1. hexagonal Ga2NiZr6 (P-62m): ML-r²SCAN unscreened plasma frequency 3.65 eV
2. orthorhombic Ni3Rh4Y6Zn4 (Pmmm): ML-r²SCAN unscreened plasma frequency 3.19 eV
3. trigonal Sc14Si3Te14 (P-3m1): ML-r2SCAN+rVV10 unscreened plasma frequency 2.14 eV
4. orthorhombic AsHf3Ni (Cmcm): ML-r2SCAN+rVV10 unscreened plasma frequency 3.23 eV